{"formula": "CuPd(110)/Li3PO4(110) (lithiophosphate type) interface", "xc": "ML-r²SCAN+rVV10", "remark": "this method failed a lab check", "contact angle [deg]": 133}
{"formula": "Y2Hf2Ge4B2Pt3", "sg": "P6222", "xc": "ML-r²SCAN", "minimum plasma energy ħω_p [eV]": 1.91}
{"formula": "MgCr3O(NO4)3", "sg": "P-1", "xc": "ML-r²SCAN+U", "splitting between the top valence band and the next same-spin band [eV]": 0.055}
{"formula": "TlNiO4", "sg": "I41md", "xc": "ML-r²SCAN+U", "predicted band gap including spin-orbit coupling [eV]": 0.02}
{"formula": "Ba9Ge3N2", "sg": "P-3m1", "xc": "ML-r²SCAN", "reflectance at the dip [%]": 36.4}
{"formula": "SrSiOsPt6C", "sg": "I4mm", "xc": "ML-r²SCAN", "unscreened Drude plasma frequency ħω_p [eV]": 3.39}
{"formula": "Y-Ta-Cu-Ni compound Y4Ta2Cu3Ni3", "sg": "P1", "xc": "ML-r²SCAN", "resistivity–mean free path product along the worst axis [×10⁻¹⁶ Ω m²]": 37.0}
{"formula": "Cmcm KCuO2(010) on I-42d CuInTe2(110), fit 2", "xc": "ML-r²SCAN+rVV10", "smallest cross-interface atomic separation [Å]": 3.23}